Compound, Symmetry, Case, Functional, Defect formation energy [eV]
tetragonal MgBa₄O₅, "I4/m, tetragonal", "neutral oxygen vacancy, O-rich", ML-r2SCAN, 5.65
monoclinic Ca₄Y₂Si₂O₁₁, "C2, monoclinic", "neutral calcium vacancy, Ca-rich", ML-r2SCAN, 8.84
tetragonal Ba₇HgTe₇, "P4/nmm, tetragonal", "neutral tellurium vacancy, Te-rich", ML-r2SCAN+rVV10, 3.51
triclinic Bi₄Ti₉O₁₈, "P-1, triclinic", "neutral oxygen vacancy, O-rich", ML-PBEsol, 5.48